Estimates from a network trained on simulations for materials that may not exist

With ML-r2SCAN+rVV10, we obtain for the Nd(0001) [P63/mmc]/La(0001) [P63/mmc] interface a contact potential of -0.04 eV. Calculations on BaSr2AlGaN4 in P-1 with ML-DFT (r2SCAN) yield a volume of 16.4 Å³ per atom.